Estimates, from a fitted model

Columns: ML-estimated dielectric constant; ML-estimated energy gap [electron volts]
Sr2YNbCe0.0155Bi0.0005O6.032 (Fm-3m, No. 225): 34.0, 3.93
Er6Sc5Co3H2O22: 16.7, 2.67
CaW0.93Mo0.07O4: 10.7, 4.58
PSe2F: 7.1, 2.59
Cs6LaTaTiO9: 13.7, 3.94
BeFeSiO5H: 9.5, 2.85
La2TiSnO6 (P21/c): 56, 2.21
La0.75Nd2.25Os2O10: 22.5, 0.79